Approximate values: calculated results with some random noise added.

The approximate r2SCAN result for the (4+/0) thermodynamic transition level above the valence band edge of Be_Al–C_N in wurtzite AlN (P6₃mc) (remark: Be_Al–C_N(+4) may not be converged) is 0.3 eV.
For O vacancy in Si2N2O (Cmc21), the approximate r2SCAN (0/-) thermodynamic transition level above the valence band edge is 5.1 eV.
The approximate HSE06 pairing energy (positive if bound) for neutral pair from neutral constituents for In_Hf–Si_Hf in monoclinic HfO₂ is about 0.47 eV.
Here the (-/3-) thermodynamic transition level below the conduction band edge for Na on Cd's site next to a vacancy of Cd in zinc-blende CdTe (F-43m) is given by approximate HSE06 as 0.3 eV.
We consider cubic CdSe(110) on top of rhombohedral SrCN₂(11-20), for which the approximate r2SCAN+rVV10 work of separation is 0.62 J m-2.
For the metastable (-/2-) thermodynamic transition level below the conduction band edge of B_Be–V_O in alpha-BeO (remark: B_Be–v_O can rearrange into a lower defect), approximate HSE06 yields 1.61 eV.
For Al_Y–N_O in cubic Y₂O₃, the lowest energy found at a separation of 4.51 Å relative to the nearest-neighbor pair (charge state -1) expected from approximate r2SCAN is 0.08 eV.
For Be on B's site next to Be on B's site in h-BN (P63/mmc), the pairing energy (positive if bound) for neutral pair from neutral constituents expected from approximate HSE06 is 0.32 eV.
In the approximate LDA (VASP, on a learned potential's structure) description of Mo Σ3(111) GB + O_i (site 2, 2× cell), the grain boundary segregation energy per defect is about -2.6 eV.
With exchange and correlation described by approximate HSE06, the metastable (+/0) thermodynamic transition level below the conduction band edge for In_Hf–S_O in monoclinic HfO₂ (remark: a level of In_Hf–S_O may be missing) is 3.07 eV.
For Al on Y's site next to interstitial O in cubic Y2O3 (Ia-3), approximate PBE0 gives the (2+/0) thermodynamic transition level above the valence band edge as about 1.82 eV.
In this work, the pairing energy (positive if bound) for F_O⁺ + Y_Hf⁻ ⇌ (F_O-Y_Hf)⁰ for F_O–Y_Hf in zircon-type HfSiO₄ at the approximate r2SCAN level is about 1.07 eV.
For Na (interstitial) at the boundary between the GaAs layer and the underlying Ge(001) (1.55 × 10¹⁴ atoms per square centimeter), the segregation energy from bulk GaAs at the approximate r2SCAN level of theory is -0.21 eV.
Within the approximate HSE06 approximation, the energy of the highest saddle point for an impurity jump for vacancy-mediated Ti diffusion on the Ga sublattice in monoclinic Ga₂O₃ (C2/m, β-phase, -2 charge state) takes the value about 3.1 eV.
The value we adopt for the approximate r2SCAN (0/4-) thermodynamic transition level above the valence band edge of Oᵢ–Oᵢ in monoclinic HfZrO₄ (Pc, ordered alloy) (remark: O_i–O_i(-4) may not be converged) is 1.14 eV.
For As_Ge–N_O in tetragonal GeO₂ (remark: As_Ge–N_O(+4) has rearranged away from the named sites; As_Ge–N_O(+4) may not be converged), the metastable (5+/4+) thermodynamic transition level below the conduction band edge at the approximate HSE06 level of theory is 3.40 eV.
For P63/mmc V2AlC(0001) on P63/mmc ZrNi3(0001), the work of separation expected from approximate r2SCAN+rVV10 is 4.65 J m-2.
The metastable (-/2-) thermodynamic transition level above the valence band edge obtained with approximate HSE06 for Al_Zr–Sr_Zr in monoclinic ZrO₂ (P2₁/c) (remark: the host may rearrange around Al_Zr–Sr_Zr(-1)) is 2.45 eV.
